Estimates, from a fitted model

ML-estimated thermal conductivity [W/(m K)]:
AgY4F13 | 1.70
CrTlTe2 | 1.07
Cu3NbS3.87Se0.13 | 3.67
Ga1.94Pt0.06Ru | 5.2
CaIn2GeSe6 | 0.73
FeIr2O4 | 8.5
GeS3Tl2 | 0.56
Rb0.2Cs0.8Br | 0.68
KRb2Gd3Cr3Sb10 | 2.75
trigonal Mn3Si2S6 [#163] | 3.01
rhombohedral RbYO2 [#166] | 4.14
Zr1.03Se1.6Te0.4 | 3.28
Ge0.14Sn0.86Te | 1.37
Sr3Al2As4 | 1.90
DyLa3(AlO3)4 | 5.1
MnGe2 | 10.6